Machine-learning estimates, not calculations

Formula, Method, Remark, Work of separation W_sep [J m⁻²]
Ni₂Si(101) (Pnma) on Sb₂Te₃(0001) (R-3m), ML-predicted r2SCAN+rVV10, this method failed a lab check: work of separation, 1.3